Approximate values from a learned model.

[ML-r2SCAN+rVV10 with HSE06 band edges] Zn₂TeSe (No. 122), substitutional Pt impurity at the Zn site, at the allowed chemical potentials that minimize its formation energy (remark: further charges may be stable): formation energy ΔEf with the Fermi level at the center of the bandgap = 1.99 eV
[ML-r2SCAN with HSE06 band edges] CuIn₂PS₂ (No. 119), Fe in an interstitial position, at the allowed chemical potentials that minimize its formation energy (remark: further charges may be stable): formation energy ΔEf with the Fermi level at the center of the bandgap = 1.78 eV
[ML-r2SCAN+rVV10 with HSE06 band edges] AgZn2InSe4 (I-42m), In vacancy, in the growth that favours it most (remark: further charges may be stable): formation energy ΔEf with the Fermi level at the center of the bandgap = 2.19 eV
[ML-r2SCAN with HSE06 band edges] SrAgP (No. 189), vacant P site, at the allowed chemical potentials that minimize its formation energy (remark: further charges may be stable): formation energy ΔEf with the Fermi level at the center of the bandgap = 1.25 eV
[ML-r2SCAN with HSE06 band edges] Ba(BF4)2 (P-4n2), K on Ba's site, in the growth that favours it most (remark: further charges may be stable): formation energy ΔEf with the Fermi level at the center of the bandgap = -1.51 eV
[an ML model of the study of a defect (r2SCAN+rVV10, against HSE06's band edges)] Sn3O4 (P21/c), Ti on Sn's site (remark: further charges may be stable): defect formation energy (DFE) with EF at the center of the band gap, under defect-favoring growth conditions = 0.50 eV
[ML-r2SCAN with HSE06 band edges] MgTi2O5 (Cmcm), Li on Mg's site, in the growth that favours it most (remark: further charges may be stable): formation energy ΔEf with the Fermi level at the center of the bandgap = 0.64 eV
[ML-r2SCAN with HSE06 band edges] Ca₂(Se₂O₅)(SeO₃) (No. 2), substitutional La impurity at the Ca site, at the allowed chemical potentials that minimize its formation energy (remark: further charges may be stable): formation energy ΔEf with the Fermi level at the center of the bandgap = 0.58 eV